Approximate values from a learned model for known or invented materials.

ML-r2SCAN with HSE06 band edges run on Si(001) covered by YC2, with As segregated at the interface (remark: this method failed a lab check) finished: electron barrier = 0.23 eV
ML-DFT (r2SCAN) run on Ga2Rh in Fm-3m, Rh/Ga site exchange, charge: 0 finished: energy to exchange two nearby atoms = 1.71 eV